# A fitted model's guesses for real and hypothetical materials (not simulated directly)

the β-Al0.75Ga1.25O3/β-Al1.5Ga0.5O3 heterojunction, pseudomorphic on β-Al0.5In0.25Ga1.25O3(001) was studied in an ML model of a dielectric-dependent hybrid with spin–orbit coupling (remark: this method failed a lab check), where its electron barrier from the first layer into the second equals 0.6 eV.
Within ML-r2SCAN with HSE06's shift, amorphous Nb0.67Si0.33Ox (remark: a learned potential made the glass; this method failed a lab check) is found to have an estimated Tauc gap of 4.4 eV.